Estimates for ideal, clean interfaces

cubic VRh3 (100) on a rhombohedral BaSnF6 (10-10) substrate by ML-estimated r²SCAN+rVV10 (remark: this method failed a lab check: work of separation) → work of separation W_sep 0.63 J/m^2
hexagonal SrCuAs (10-10) on a hexagonal BeO (10-10) substrate by ML-estimated r²SCAN+rVV10 → work of separation W_sep 0.63 J/m^2